Crystal	Symmetry	Case	Theory	Remark	Result
CsMgInSe3	P1, no. 1	-	ML-hybrid DFT (HSE06)	-	estimated min. direct gap 2.9 eV
Y2PdNi7	P-4m2, no. 115	-	ML-DFT (r2SCAN)	-	maximum plasma frequency 3.6 eV
Er4Zn3Te5O4	P-3	-	ML-DFT (r2SCAN)	-	Debye temperature from the first moment of the phonon density of states 358 K
HfNb5Zn6	Cmmm, no. 65	-	ML-DFT (r2SCAN)	-	imaginary dielectric function ε_2(633 nm) 25
CaMn2Co5	Cmcm, no. 63	-	ML-DFT (r2SCAN)	-	lowest bulk plasmon energy 11 eV
TiCaMo	I4mm, no. 107	-	ML-DFT (r2SCAN)	-	volume-normalised absorption cross-section of a small spherical particle in water over 400–700 nm 15 μm²/μm³
InCoSn4	I4/mcm, no. 140	-	ML-DFT (r2SCAN)	-	Debye velocity 2.2 km s⁻¹
V3Ga2	P4/mbm, no. 127	-	ML-DFT (r2SCAN)	-	maximum plasma frequency 3.1 eV
TiNi2Pd	P4/mmm	-	ML-DFT (r2SCAN)	-	real relative permittivity (n² − k²) at 633 nm 5
Cr2MnCo	Pmmm	-	ML-DFT (r2SCAN)	-	VLT (10 nm film) 16 %
CsBSe2	R-3m	-	ML-r2SCAN+rVV10	-	E 13 GPa
ScAu2Ge	Cmcm, no. 63	-	ML-DFT (r2SCAN)	-	mean atomic volume 18 Å³/atom
Dy2PtAl6Si4	P42nm	-	ML-DFT (r2SCAN)	-	E 133 GPa
Sr2CaCuCr2F14	C2/c	-	ML-r2SCAN+U	-	shear wave velocity 2.7 km s⁻¹
Zr9Ta8Au8C7	P4_2/ncm, no. 138	-	ML-DFT (r2SCAN)	-	elastic tensor component C33 307 GPa
Mo(110) on GaN(11−20) (wurtzite structure)	-	-	ML-r2SCAN+rVV10	this method failed a lab check	contact angle (CA) 99 degrees
Co8Ag	I4/mmm, no. 139	-	ML-DFT (r2SCAN)	-	highest magnetic moment on any atom 2.0 μ_B
SrHfP2O8	C2/m, no. 12	-	ML-DFT (r2SCAN)	-	highest infrared-active longitudinal optical mode frequency 1229 cm⁻¹
AsTeS2	P1, no. 1	-	ML-r2SCAN and r2SCAN+rVV10	-	highest infrared-active longitudinal optical mode frequency 396 cm⁻¹
K3Sb	Fm-3m	Mo on Sb's site, in the growth that favours it most	ML-r2SCAN+rVV10 with HSE06 band edges	further charges may be stable	formation energy at the VBM for charge state 0 2.6 eV
GeTaO4	P2_12_12_1, no. 19	-	ML-r2SCAN shifted to the HSE06 gap	-	optical absorption edge at 10 μm⁻¹ (direct transitions only) 4.3 eV
CaPtCl6	P-31c, no. 163	-	ML-r2SCAN+rVV10	-	ZPE 35 meV per atom
Be5TiN4	Pbcm, no. 57	-	ML-r2SCAN + SOC	-	linear spin-splitting coefficient of the conduction band 0.000 eV Å
CsNa3K2As2	P3m1	-	ML-r2SCAN+rVV10 shifted to the HSE06 gap	-	ordinary index n_o at 589 nm (E ⊥ c) 3.1